All results below come from a machine-learned surrogate that estimates what the named method would give; none is a calculation or measurement. Some random noise has been added.

Estimated relaxed separation energy per unit area for the Cu(111)/Ga2O3(100) (β-gallia structure) junction incorporating C impurities at 5.7e14 cm⁻² (remark: this method failed a lab check: a work of adhesion's change between two substrates) (estimated r2SCAN+rVV10): 0.3 J/m2.
As for the Cl-on-S substitution next to a single Ru adatom in monolayer MoS2, the complex binding energy (sum of the two neutral formation energies minus that of the neutral pair) with estimated HSE06 comes out at 1.6 eV.
In the case of the RuAl(110)/MoC(10-10) (tungsten carbide structure) boundary decorated with F at 9.5 atoms per nm² (remark: not checked against measurements), the work of separation after relaxation from estimated r2SCAN is 0.0 J/m².
For a system consisting of substitutional Be at the interface between TiSi2 and Ge(111) (remark: an idealized interface), the estimated r2SCAN segregation energy is -1.3 eV.
When the 1NN complex of B on the Ge sublattice with Au at a site normally held by Si in SiGe, ordered as zinc blende (the real alloy is random) (remark: all defects neutral) is treated with estimated HSE06, the pair binding energy is about 0.4 eV.
The estimated r2SCAN value of the energy of segregation (dopant at the optimal interface site minus dopant in the semiconductor) for an interface between PtGe2 and Ge(111) containing one Ga atom in place of a host Ge atom (remark: an idealized interface) is -0.3 eV.
With estimated r2SCAN+rVV10, the relaxed work of adhesion for the Al3Sc(111)/4H-type SiC(11-20) stack with 12.1 atoms/nm² of C between the layers (remark: this method failed its lab check) is about 2.7 J/m2.
Note on Nb(110) on MgTiO3(10-14) (ilmenite structure) with a sheet density of 1.1e15 S atoms per cm² where the two meet (remark: this method failed a lab check: a work of adhesion's change between two substrates): separation energy per unit area (after relaxation, impurity kept on the side that minimizes the energy) with estimated r2SCAN+rVV10 is 0.8 J/m².
Next is the 1NN complex of Zn at an interstitial site with a single vanadium atom replacing Ti in rutile TiO2, where estimated HSE06 puts the defect binding energy (pair and separate parts all uncharged, positive means bound) at 0.51 eV.
